Estimates from a network trained on simulations for known or invented materials.

ML-r²SCAN with HSE06 band edges run on FeGe on a CdSe(0001) substrate (remark: this method failed a lab check) finished: Schottky barrier Φ_n = -0.09 eV
ML-r²SCAN+rVV10 with HSE06 band edges run on In(101)/Y2O3(110) (bixbyite structure) finished: Schottky barrier Φ_n = 1.92 eV
ML-r²SCAN with HSE06's shift run on melt-quenched amorphous Te70Ge21Ag9 (remark: a learned potential made the glass; this method failed a lab check) finished: predicted E_g (Tauc) = 0.39 eV
an ML model of the study of a defect (r²SCAN+rVV10, against HSE06's band edges) run on MgHg2Te3 (space group Cc), interstitial H (remark: further charges may be stable) finished: defect formation energy at mid-gap under the most favorable growth conditions = 1.47 eV
ML-r²SCAN+rVV10 run on Bi2Te3 monolayer on a Ca2N electrode finished: unrelaxed work of separation W_sep = 2.00 J m⁻²
ML-r2SCAN run on Mo5SnZnTi3 (space group Cm) finished: predicted bandgap = 0.00 eV
ML-r²SCAN+rVV10 run on monolayer MoSi2N4 on Ru(10-11) finished: unrelaxed work of separation W_sep = 0.62 J m⁻²
ML-r²SCAN+U and HSE06 run on Sr15AgCu8O24 (space group C2) finished: electronic dielectric constant = 4.58
ML-r2SCAN run on K21Rb3Cu24P16 (space group R-3m), at 300 K finished: lattice thermal conductivity κ_pure of isotopically pure material = 0.68 W/m-K
ML-HSE06 run on InFeY2O6 (space group R3) finished: predicted bandgap = 3.93 eV
ML-r2SCAN run on Cu2SiO4 (space group I-42d) finished: hole effective mass m_h* = 7.1 m₀
ML-r2SCAN run on AgSm2RbS4 (space group Cmcm), calculated at 300 K finished: lattice thermal conductivity κ_pure of isotopically pure material = 1.94 W/m-K